According to ML-r2SCAN meta-GGA, a (201)-oriented surface of TiTa (space group P4/mmm, no. 123) has a surface energy γ of 2.3 J m⁻².
At the ML-r2SCAN+rVV10 level, the (10-17) rhombohedral O4RaY2 surface (space group R-3c, no. 167) shows a surface energy γ of 1.1 J m⁻².
At the ML-r2SCAN meta-GGA level, a (100)-oriented surface of FeLiO<sub>3</sub> (space group P-1, no. 2) shows a surface energy γ of 0.5 J m⁻².
At the ML-r2SCAN meta-GGA level, the (211) surface of MoB6O12 (space group Pnnm) shows a surface energy γ of 0.4 J m⁻².
At the ML-r2SCAN meta-GGA level, a (101)-oriented surface of SrYbO<sub>3</sub> (space group P2<sub>1</sub>/c, no. 14) shows a surface energy γ of 1.0 J m⁻².
According to ML-r2SCAN meta-GGA, the (101) surface of Tl2SBr4 (space group I4/mmm) has a surface energy γ of 0.1 J m⁻².
According to ML-r2SCAN meta-GGA, the (120) surface of IrPtSi2 (space group Pmc21) has a surface energy γ of 1.8 J m⁻².
At the ML-r2SCAN meta-GGA level, a (011)-oriented surface of UCrRh<sub>2</sub>B<sub>2</sub> (space group Pmn2<sub>1</sub>, no. 31) shows a surface energy γ of 2.2 J m⁻².